# Estimates from a network trained on simulations for materials that may not exist (not simulated directly)

Calculations on Rb₂Ga(CO₃)₂ in C2/m, monoclinic with ML-r2SCAN shifted to the HSE06 gap yield an E_onset (direct absorption, α = 1/μm) of 2.63 eV. With ML-r2SCAN shifted to the HSE06 gap, we obtain for KSc₂F₇ in Cmmm, orthorhombic an E_onset (direct absorption, α = 1/μm) of 8.75 eV. With ML-r2SCAN shifted to the HSE06 gap, we obtain for BaLu2Si2O7F2 in P-1 an E_onset (direct absorption, α = 1/μm) of 7.44 eV. Calculations on C₂H₁₂Cl₄N₆Zn in P-1, triclinic with ML-r2SCAN+rVV10 shifted to the HSE06 gap yield an E_onset (direct absorption, α = 1/μm) of 6.42 eV. Calculations on K₂CuP₃S₉ in P2₁/c, monoclinic with ML-r2SCAN+rVV10 shifted to the HSE06 gap yield an E_onset (direct absorption, α = 1/μm) of 3.23 eV. With ML-r2SCAN shifted to the HSE06 gap+SOC, we obtain for ZnI₂ in Ibam, orthorhombic an E_onset (direct absorption, α = 1/μm) of 3.78 eV. Calculations on NaAuF₅ in P-1, triclinic with ML-r2SCAN shifted to the HSE06 gap yield an E_onset (direct absorption, α = 1/μm) of 3.20 eV. With ML-r2SCAN+rVV10 shifted to the HSE06 gap, we obtain for B₂SbBrO₄ in P2₁/c, monoclinic an E_onset (direct absorption, α = 1/μm) of 4.77 eV. Calculations on LaP5O14 in Pmna with ML-r2SCAN+U shifted to the HSE06 gap yield an E_onset (direct absorption, α = 1/μm) of 7.75 eV. Calculations on Mg3Si4HgSe11 in Pm with ML-r2SCAN+rVV10 shifted to the HSE06 gap yield an E_onset (direct absorption, α = 1/μm) of 2.66 eV. With ML-r2SCAN+U shifted to the HSE06 gap, we obtain for LuCrWO₆ in P-31c, trigonal an E_onset (direct absorption, α = 1/μm) of 3.73 eV. Calculations on Na6CuH8 in R-3 with ML-r2SCAN shifted to the HSE06 gap yield an E_onset (direct absorption, α = 1/μm) of 2.69 eV. Calculations on HHgSeI in R3m, rhombohedral with ML-r2SCAN+rVV10 shifted to the HSE06 gap yield an E_onset (direct absorption, α = 1/μm) of 1.68 eV. Calculations on Na5TaWSe8 in C2 with ML-r2SCAN+rVV10 shifted to the HSE06 gap yield an E_onset (direct absorption, α = 1/μm) of 1.85 eV. Calculations on C₁₃H₁₇ClN₄O in P-1, triclinic with ML-r2SCAN shifted to the HSE06 gap yield an E_onset (direct absorption, α = 1/μm) of 4.16 eV. With ML-r2SCAN+rVV10 shifted to the HSE06 gap, we obtain for Cs2AgCuBr4 in Fddd an E_onset (direct absorption, α = 1/μm) of 3.50 eV. Calculations on C₁₂H₁₆NaV₂O₈ in P-1, triclinic with ML-r2SCAN+rVV10 shifted to the HSE06 gap yield an E_onset (direct absorption, α = 1/μm) of 3.06 eV. Calculations on BaMnF6 in R-3m with ML-r2SCAN+U shifted to the HSE06 gap yield an E_onset (direct absorption, α = 1/μm) of 5.56 eV. Calculations on AgTbO₂ in Pnma, orthorhombic with ML-r2SCAN shifted to the HSE06 gap yield an E_onset (direct absorption, α = 1/μm) of 3.73 eV. With ML-r2SCAN shifted to the HSE06 gap, we obtain for Na3YSb2O6 in P-1 an E_onset (direct absorption, α = 1/μm) of 3.96 eV. With ML-r2SCAN shifted to the HSE06 gap+SOC, we obtain for CaMgAl₂Sn₂I₁₄ in P-1, triclinic an E_onset (direct absorption, α = 1/μm) of 3.00 eV. With ML-r2SCAN shifted to the HSE06 gap, we obtain for Ga3AlN4 in Cm an E_onset (direct absorption, α = 1/μm) of 3.76 eV. Calculations on K₄In₂CuTe₄Cl₄F in I4/m, tetragonal with ML-r2SCAN+rVV10 shifted to the HSE06 gap yield an E_onset (direct absorption, α = 1/μm) of 1.64 eV. With ML-r2SCAN shifted to the HSE06 gap, we obtain for NaLiTa2O4 in Pm an E_onset (direct absorption, α = 1/μm) of 2.37 eV. Calculations on K₃V₈Ag₆As₃O₃₂ in R3m, rhombohedral with ML-r2SCAN shifted to the HSE06 gap yield an E_onset (direct absorption, α = 1/μm) of 3.19 eV. With ML-r2SCAN shifted to the HSE06 gap, we obtain for KLiCr₃O₁₀ in P-3m1, trigonal an E_onset (direct absorption, α = 1/μm) of 3.63 eV. Calculations on Ca2Sr3Ta10O30 in P1 with ML-r2SCAN shifted to the HSE06 gap yield an E_onset (direct absorption, α = 1/μm) of 4.85 eV. Calculations on Sr₂ZnAsN in P2₁/m, monoclinic with ML-r2SCAN+rVV10 shifted to the HSE06 gap yield an E_onset (direct absorption, α = 1/μm) of 1.94 eV. With ML-r2SCAN shifted to the HSE06 gap, we obtain for LiTiPdGa in C2, monoclinic an E_onset (direct absorption, α = 1/μm) of 1.52 eV. With ML-r2SCAN+rVV10 shifted to the HSE06 gap, we obtain for Ag₂CdO(CO₃) in Pmma, orthorhombic an E_onset (direct absorption, α = 1/μm) of 2.98 eV. Calculations on Sc6Sb4O12Te3 in Fd-3m with ML-r2SCAN shifted to the HSE06 gap yield an E_onset (direct absorption, α = 1/μm) of 1.67 eV. With ML-r2SCAN shifted to the HSE06 gap, we obtain for Ba₄Li₆Y₂Cu₂O₁₅ in Fmmm, orthorhombic an E_onset (direct absorption, α = 1/μm) of 2.23 eV.